Machine-learning estimates for possibly hypothetical materials (not first-principles results):

Ga0.75Al0.25N/In0.3125Al0.625Ga0.0625N, (10−10) orientation, at the in-plane lattice constant of Al0.4375Ga0.5625N by ML-HSE06 + SOC (remark: this method failed a lab check) → valence band offset of Al0.25Ga0.75N with respect to In0.3125Al0.625Ga0.0625N -0.19 eV
amorphous Mg76Si24 oxide by ML-r²SCAN+rVV10 (remark: a learned potential made the glass) → formation energy -2.97 eV per atom
triclinic Ga7InO12 in P-1, tellurium incorporated on the oxygen sublattice by ML-r²SCAN with HSE06 band edges (remark: further charges may be stable) → charge-state transition level (0/1+) referenced to the VBM 2.04 eV
monoclinic Rb2SiS3(100) slab in C2/m by ML-r²SCAN+rVV10 → γ_surf 0.26 J m-2
tetragonal Ir4La2GeSb3(112) slab in P-4m2 by ML-DFT (r2SCAN) → γ_surf 1.01 J m-2
monoclinic LiTh2As3O12 in Cc by ML-DFT (r2SCAN) → compression modulus 86 GPa
cubic AuHf2 in Fd-3m by ML-DFT (r2SCAN) → predicted bandgap energy 0.00 eV
tetragonal Ru2Pd12Ag15La in I4/mmm by ML-DFT (r2SCAN) → shear modulus μ 39.4 GPa
hexagonal AlScN2 in P6_3mc by ML-DFT (r2SCAN) (remark: without LO-TO splitting) → top zone-centre optical mode 746 1/cm
monoclinic C18H14N2O4Zn in C2/c by ML-r²SCAN+rVV10 → effective mass of electrons 7.6 m₀
a-SnO2-Ta2O5 (molar ratio 71:29) by ML-r²SCAN+rVV10 (remark: a learned potential made the glass) → elastic modulus 111 GPa
trigonal W2Se3S in P3m1, sulfur vacancy by ML-hybrid DFT (HSE06) (remark: further charges may be stable) → acceptor ionization energy (1-/0) 1.06 eV
orthorhombic Ta13Zr3N7 in Cmmm by ML-DFT (r2SCAN) → compression modulus 259 GPa
orthorhombic Cr5Sn6Ti(123) slab in Immm by ML-DFT (r2SCAN) → E_vac − EF 4.32 eV
tetragonal Mg6LaP2(001) slab in P4/mmm by ML-DFT (r2SCAN) → Ead of Cl using r²SCAN -2.44 eV
a-Te56Ge27S11Ag6 by ML-r²SCAN with HSE06's shift (remark: a learned potential made the glass; this method failed a lab check) → predicted Tauc gap 0.49 eV
Zn(0001) on HfO2(100) (polar orthorhombic hafnia structure) by ML-r²SCAN+rVV10 with HSE06 band edges → n-type barrier height 1.45 eV
tetragonal Nb2SrO6(110) slab in P4_2/mnm, from the bulk band edges by ML-hybrid DFT (HSE06) → IP 7.38 eV
hexagonal Rh3Ba3Ge2 in P-62m by ML-vdW-DF3-opt2 → heat of formation -0.48 eV per atom
hexagonal Al4SiO4 in P6_3mc by ML-DFT (r2SCAN) → mean linear CTE at 300 K 3.7 ×10⁻⁶ K⁻¹
Li on a β-Ga2O3 (100) substrate by ML-r²SCAN with HSE06 band edges (remark: this method failed a lab check) → n-type barrier height -0.19 eV
orthorhombic PtY2Ge6 in Cmce by ML-DFT (r2SCAN) → predicted bandgap energy 0.00 eV
SrRuAl2 in Cmcm by ML-DFT (r2SCAN) → compression modulus 55 GPa
Mg2YV3O11 in P-1 by ML-hybrid DFT (HSE06) → predicted bandgap energy 4.59 eV